Estimated by a model fitted to DFT

ML-predicted HSE06 predicts that a complex of boron at a nitrogen site and a lithium atom at an interstitial site in h-BN (P63/mmc) (remark: shallow levels aren't counted) has an energy of the +1/0 transition above the valence band top of 1.84 eV.
estimated HSE06 gives a Li interstitial paired with a N interstitial in quartz-type GeO2 (remark: shallow levels aren't counted) a transition level above valence band (+2/+1) of 1.64 eV.
ML-predicted HSE06 gives Ga on the O sublattice next to Cl at an interstitial site in MgO (Fm-3m) (remark: shallow levels aren't counted) a location of ε(0/-1) above the valence band edge of 4.22 eV.
ML-estimated HSE06 gives a complex of an extra, interstitial chlorine atom and a manganese atom at an interstitial site in CuAu-type InGaAs2 (an ordered alloy) (remark: shallow levels aren't counted) a +2/+1 charge-state transition energy above the VBM of 0.03 eV.
ML-estimated HSE06 gives S at a site normally held by O adjacent to F substituting for O in α-quartz SiO2 (remark: shallow levels aren't counted) a position of the +1/-1 level above the VBM of 5.11 eV.
ML-estimated HSE06 gives the V_O defect next to Sr occupying one Sn site in rutile SnO2 (P42/mnm) (remark: shallow levels aren't counted) a E(+2/+1) − E_VBM of 0.27 eV.
ML-predicted HSE06 gives the nearest-neighbour configuration of Fe substituting for Hf and one La atom in place of a host Hf atom in polar orthorhombic HfO2 (remark: shallow levels aren't counted) a thermodynamic -1/-2 level above the valence band of 1.66 eV.
ML-predicted HSE06 predicts that the C monovacancy adjacent to P at a site normally held by Si in 4H-SiC (remark: shallow levels aren't counted) has a transition level above valence band (+2/+1) of 0.97 eV.